Cs2PdCl5 (space group P4/mmm) by ML-r2SCAN+rVV10 shifted to the HSE06 gap => efficiency of an ideal solar cell 0.5 μm thick by direct absorption 26 %
Sr2HgSb2 (space group Cmc21) by ML-r2SCAN shifted to the HSE06 gap + spin-orbit coupling => efficiency of an ideal solar cell 0.5 μm thick by direct absorption 10 %
Se14H10F6N2 (space group P-1) by ML-r2SCAN+rVV10 shifted to the HSE06 gap => efficiency of an ideal solar cell 0.5 μm thick by direct absorption 17 %
K2TiBr6 (space group Fm-3m) by ML-r2SCAN+rVV10 shifted to the HSE06 gap => efficiency of an ideal solar cell 0.5 μm thick by direct absorption 8 %
Rb2CdO2 (space group Pbcn) by ML-r2SCAN+rVV10 shifted to the HSE06 gap => efficiency of an ideal solar cell 0.5 μm thick by direct absorption 6 %
C13H9NOS (space group P21) by ML-r2SCAN shifted to the HSE06 gap => efficiency of an ideal solar cell 0.5 μm thick by direct absorption 1 %
BeIn2Te4 (space group R-3m) by ML-r2SCAN+rVV10 shifted to the HSE06 gap => efficiency of an ideal solar cell 0.5 μm thick by direct absorption 23 %
NaNiHSb2O7 (space group P-1) by ML-r2SCAN+U shifted to the HSE06 gap => efficiency of an ideal solar cell 0.5 μm thick by direct absorption 0 %
RbZnSeF (space group P63mc) by ML-r2SCAN shifted to the HSE06 gap => efficiency of an ideal solar cell 0.5 μm thick by direct absorption 6 %
VAgB3N7 (space group C2/m) by ML-r2SCAN shifted to the HSE06 gap => efficiency of an ideal solar cell 0.5 μm thick by direct absorption 26 %
Na2KTlF4 (space group P2/m) by ML-r2SCAN shifted to the HSE06 gap + spin-orbit coupling => efficiency of an ideal solar cell 0.5 μm thick by direct absorption 0 %
SrCa(SO4)2 (space group P-3) by ML-r2SCAN shifted to the HSE06 gap => efficiency of an ideal solar cell 0.5 μm thick by direct absorption 0 %